Machine-learning estimates, not calculations

| formula | method | work of interfacial separation [J/m²] |
|---|---|---|
| NiSb(0001) (P63/mmc) deposited on Cu2SnTe3(101) (Imm2) | surrogate r2SCAN+rVV10 | 2.1 |
| Cu15Si4(110) (I-43d) deposited on Ni2B(101) (I4/mcm) | surrogate r2SCAN+rVV10 | 3.8 |